Estimates, from a fitted model

Columns: ML-estimated lattice parameter c [Å]; ML-estimated highest Raman-active frequency [cm⁻¹]; ML-estimated modulus of compression [GPa]; ML-estimated Young's modulus [GPa]
Cu3As0.8Sb0.2S4 [I-42m] 10.7 361 79 80
tetragonal Na$_{2}$Sn$_{5}$ [P4/mbm] 7.6 178 32.2 33.1
Co2As3Pb3ClO12 [P63/m] 7.8 905 62 71
trigonal Cs$_{5}$Ge$_{6}$AgSe$_{27}$ [P31c] 9.8 322 15.8 22.7
hexagonal MnHfInC [P6$_{3}$/mmc] 14.1 541 134 172
tetragonal EuFeNiP$_{2}$ [I4/mmm] 9.7 364 68 129
rhombohedral LaSi$_{3}$ [R$\bar{3}$m] 12.6 393 79 124
tetragonal GaMn$_{2}$Si$_{2}$ [I4/mmm] 8.1 432 120 198